All values below are estimates from a machine-learned model of what the named method would give, not calculations or measurements. Some random noise has been added.

The ML-estimated HSE06 number for the neutral binding energy (referenced to the two isolated neutral defects, positive if pairing is favoured) of a defect pair in rutile SnO2 with the Ru_i defect next to an extra Ni atom between lattice sites is -0.3 eV.
Note that the ML-estimated HSE06 defect binding energy (pair and separate parts all uncharged, positive means bound) for one Al atom adsorbed on the sheet next to the Bi-on-Se substitution in monolayer WSe2 is 1.3 eV.
Note that the ML-estimated HSE06 neutral-pair binding energy for the nearest-neighbour pair of one Al atom in an interstitial position and H at an interstitial site in TiO2 (I41/amd) is -0.01 eV.
Property: defect-defect binding energy; system: the 1NN complex of Mo occupying one Al site with Ru at an interstitial site in AlAs (remark: all defects neutral); ML-estimated HSE06 value: 1.9 eV.
In the case of the nearest-neighbour configuration of Ni substituting for Si and a single Sc interstitial in SiGe, the neutral-pair binding energy (positive when the pair is more stable than its separate neutral parts) from ML-estimated HSE06 is 2.6 eV.
Turning to the Ag(111)/corundum-type Al2O3(0001) interface with an amount of F equivalent to 1/3 ML (remark: this method failed a lab check: a work of adhesion's change between two substrates), the ML-estimated r2SCAN+rVV10 relaxed separation energy per unit area amounts to 1.14 J/m2.
Applied to interstitial Li sitting between the IrSn (relaxed from COD 1522618) film and the Ge(001) surface (remark: an idealized interface), ML-estimated r2SCAN gives the bulk-to-interface transfer energy (dopant energy at the best interface site minus that in the semiconductor) as -0.91 eV.
Entry for the C-on-Al substitution and one Fe atom in an interstitial position in adjacent positions in the θ-Al2O3 lattice: ML-estimated HSE06 neutral binding energy (referenced to the two isolated neutral defects, positive if pairing is favoured) = 3.7 eV.
Turning to Al occupying one Zn site directly beside a single Cr interstitial in zinc-blende ZnS, the ML-estimated HSE06 defect-pair binding energy (all species neutral, positive for attraction) amounts to 0.4 eV.
We report the ML-estimated HSE06 pair binding energy (neutral charge states, negative if unbound) for the first-neighbour pair formed by one W atom in place of a host Si atom and Ni substituting for Ge in SiGe, ordered as zinc blende (the real alloy is random) as about 0.9 eV.
For an interstitial B atom at the interface of amorphous Si0.9Ge0.1O2 on Si(001) (remark: an idealized interface; a learned potential made the glass), the ML-estimated r2SCAN bulk-to-interface transfer energy (dopant energy at the best interface site minus that in the semiconductor) is -2.8 eV.
As for the TiAl(101)/polar orthorhombic hafnia-type HfO2(110) boundary decorated with F at an areal density of 2.1 nm^-2 (remark: this method failed a lab check: a work of adhesion's change between two substrates), the relaxed film-substrate work of separation with ML-estimated r2SCAN+rVV10 comes out at 1.56 J/m².
Q: What is the ML-estimated HSE06 binding energy (drop in energy from two distant neutral defects to one neutral pair) for a defect pair in Si with a single Cu interstitial next to substitutional Nb? A: 0.7 eV.
For a single N interstitial placed at the Eu-on-Ge(001) interface (remark: an idealized interface), we find the ML-estimated r2SCAN minimum segregation energy (interface minus semiconductor interior, at the most favourable site) to be -3.77 eV.
Q: What is the ML-estimated r2SCAN segregation energy per dopant atom for one Al atom in an interstitial position placed at the Y3Si5 (AlB2 type with ordered vacancies)-on-Ge(001) interface (remark: an idealized interface)? A: about -2.98 eV.
